{"compound": "Li3Tl4Sn2MoO10", "space_group": "#7", "method": "ML-r²SCAN+U", "electron effective mass [m_e]": 0.69}
{"compound": "AlNb(AsO4)2", "space_group": "#12", "method": "ML-r2SCAN meta-GGA", "electron effective mass [m_e]": 2.37}